Neural-network predictions for known or invented materials

With ML-DFT (r2SCAN), we obtain for MgNb3O8 [R3m] a heat capacity per unit mass at constant volume and 298 K of 0.524 J/(g K). Calculations on ZnMnF4 [Pnc2] with ML-r2SCAN+rVV10 yield a heat capacity per unit mass at constant volume and 298 K of 0.654 J/(g K). With ML-DFT (r2SCAN), we obtain for KZn2NbS4 [Ama2] a heat capacity per unit mass at constant volume and 298 K of 0.466 J/(g K). Calculations on CuNiGa2 [Cmcm] with ML-DFT (r2SCAN) yield a heat capacity per unit mass at constant volume and 298 K of 0.362 J/(g K). Calculations on ErLuO3 [Pnma] with ML-DFT (r2SCAN) yield a heat capacity per unit mass at constant volume and 298 K of 0.261 J/(g K). With ML-DFT (r2SCAN), we obtain for RbTaO3 [R-3] a heat capacity per unit mass at constant volume and 298 K of 0.313 J/(g K). Calculations on Ni5SnTe6 [C2/m] with ML-r2SCAN+rVV10 yield a heat capacity per unit mass at constant volume and 298 K of 0.245 J/(g K). Calculations on Mn17CoGeBr6O26 [P222] with ML-r2SCAN+U yield a heat capacity per unit mass at constant volume and 298 K of 0.513 J/(g K). With ML-DFT (r2SCAN), we obtain for NaGe [Cmcm] a heat capacity per unit mass at constant volume and 298 K of 0.500 J/(g K). Calculations on Heusler Co2VAl with ML-DFT (r2SCAN) yield a heat capacity per unit mass at constant volume and 298 K of 0.448 J/(g K). Calculations on CoCrTiO6 [P4_2nm] with ML-DFT (r2SCAN) yield a heat capacity per unit mass at constant volume and 298 K of 0.627 J/(g K). Calculations on BaSiSe3 [C2/m] with ML-r2SCAN+rVV10 yield a heat capacity per unit mass at constant volume and 298 K of 0.285 J/(g K). With ML-DFT (r2SCAN), we obtain for TiNiAl [Pnma] a heat capacity per unit mass at constant volume and 298 K of 0.497 J/(g K). Calculations on Sm4CoCr3O12 [P-1] with ML-r2SCAN+U yield a heat capacity per unit mass at constant volume and 298 K of 0.382 J/(g K). With ML-DFT (r2SCAN), we obtain for AgMoSbO6 [P-31c] a heat capacity per unit mass at constant volume and 298 K of 0.406 J/(g K). Calculations on Hf2NiP2 [P63/mmc] with ML-DFT (r2SCAN) yield a heat capacity per unit mass at constant volume and 298 K of 0.230 J/(g K). Calculations on Cs3SnPS7 [P-1] with ML-r2SCAN+rVV10 yield a heat capacity per unit mass at constant volume and 298 K of 0.349 J/(g K). Calculations on Sr6N2Te3 [I4/mmm] with ML-DFT (r2SCAN) yield a heat capacity per unit mass at constant volume and 298 K of 0.275 J/(g K). Calculations on Ca3GaP3 [Cmce] with ML-DFT (r2SCAN) yield a heat capacity per unit mass at constant volume and 298 K of 0.562 J/(g K). With ML-r2SCAN+U, we obtain for AuFePtO4 [Imma] a heat capacity per unit mass at constant volume and 298 K of 0.266 J/(g K). Calculations on Sc2CuB4O10 [P-1] with ML-DFT (r2SCAN) yield a heat capacity per unit mass at constant volume and 298 K of 0.698 J/(g K). Calculations on Ca3CoRhO6 [R-3c] with ML-r2SCAN+U yield a heat capacity per unit mass at constant volume and 298 K of 0.588 J/(g K). With ML-DFT (r2SCAN), we obtain for Be6P [R-3m] a heat capacity per unit mass at constant volume and 298 K of 1.32 J/(g K). Calculations on PtAgAu [C2/m] with ML-DFT (r2SCAN) yield a heat capacity per unit mass at constant volume and 298 K of 0.147 J/(g K).